Estimated by a model fitted to DFT

m-HfO2, B on Hf's site next to F on O's site
functional: ML-estimated HSE06
remark: shallow levels aren't counted
charge transition level (+2/+1) below the conduction band minimum: 5.25 eV